The numbers that follow are not calculations or measurements: all are machine-learned estimates of what the specified method would give. Some random noise has been added.

The interstitial trapping energy that surrogate HSE06 assigns to the complex formed when the N_i defect joins the P4V complex in Ge (remark: all defects neutral) is 1.7 eV.
Within the surrogate r2SCAN+rVV10 approximation, the separation energy per unit area (after relaxation, impurity kept on the side that minimizes the energy) for NiAl(110) on rock salt-type VC(001) with 1/2 ML of N trapped beneath the film (remark: this method has passed no lab check, and failed one on pairs that react) takes the value 1.6 J/m².
With surrogate HSE06, the interstitial-to-cluster binding energy for germanium containing Zr at an interstitial site attached to the Bi4V cluster (remark: all defects neutral) is 0.87 eV.
For the bulk-to-interface segregation energy of the amorphous Al0.6Si0.4O1.7/Si(001) interface with an interstitial Zr atom (remark: an idealized interface; a learned potential made the glass), surrogate r2SCAN yields about -0.4 eV.
Within surrogate r2SCAN, the best-site segregation energy (interface minus semiconductor interior) for the amorphous Y0.6B0.4O1.5/Si(001) heterointerface hosting the W_i defect (remark: an idealized interface; a learned potential made the glass) comes to about 0.15 eV.
The value we adopt for the surrogate r2SCAN energy of segregation (dopant at the optimal interface site minus dopant in the semiconductor) of the Be-on-Ge substitution at the junction of TiSi2 and Ge(001) (remark: an idealized interface) is about -1.04 eV.
If surrogate r2SCAN is used for the V3Si/SiGe(001) heterointerface hosting N on a host lattice site (remark: an idealized interface), the resulting segregation energy is -3.8 eV.
Question: For interstitial Hf directly beside the Mn interstitial in WS2 (P63/mmc), what is the binding energy (energy released when two neutral defects form a neutral pair) in surrogate HSE06? Answer: about 0.88 eV.
Based on surrogate r2SCAN+rVV10, the relaxed separation work for Sn(100) on CeO2(111) (fluorite structure) with a sheet density of 8.7e14 B atoms per cm² between them (remark: this method failed a lab check: a work of adhesion's change between two substrates) is estimated at 0.8 J/m².
Modelling the 1NN complex of the Zn_i defect with one Se atom in place of a host Si atom in SiGe, ordered as zinc blende (the real alloy is random) (remark: all defects neutral) with surrogate HSE06, one finds that the pair binding energy is 1.5 eV.
For an overlayer of V(110) on NaF(001) (rock salt structure) with 1.3e15 Si atoms per square centimetre at the buried interface (remark: not checked against measurements), the film-substrate work of separation (including relaxation, with the impurity remaining on the surface where it is more stable) expected from surrogate r2SCAN is 0.3 J/m².
For one Bi atom in place of a host Si atom at the plane of contact between V and SiGe(110) (remark: an idealized interface), the dopant segregation energy at the surrogate r2SCAN level of theory is -0.84 eV.
